Estimates, from a fitted model

# ML-estimated stiffness coefficient C44 [GPa]; ML-estimated thermal conductivity [W/(cm K)]
As0.2Sb0.8 is 33.6 0.065
Nb0.6885Ti0.0765O2 is 52 0.0236
Zn0.703Mn0.037Fe0.18Mg0.08Al1.99O4 is 142 0.076
As2Ru2Sm is 61 0.116
Ti1.03Ni0.97 intermetallic is 48.0 0.193
tetragonal O4Sr2Te (I4/mmm) is 26.2 0.0162
K2MnBr6 is 9.3 0.0066
ZnAgPbF5 is 20.5 0.0074
Pr2Nb2O7 (praseodymium niobium oxide) is 58 0.0323
K10Al3F19 (potassium aluminum fluoride) is 18.0 0.0180
Pr4TeRu2O9 is 52 0.0201
Bi0.94Sb0.06 (bismuth antimonide) is 14.3 0.084
SrSe6 (strontium selenide) is 12.3 0.0083
germanous chloride is 10.2 0.0157
Fe1.36Ti1.64O4 (iron titanium oxide) is 59 0.0379
LaNi4Ge12 (lanthanum nickel germanide) is 41.2 0.125
KCl0.96Br0.04 is 6.2 0.0451
PW3 is 107 0.116
RuSe0.975S0.975 is 94 0.122